Surrogate-model predictions for real and hypothetical materials (not simulated directly):

Gallium-site iron (Fe(Ga)) in GaZnON (#29) was studied in ML-HSE (remark: further charges may be stable), where its (−/0) acceptor level above the valence band equals 2.57 eV.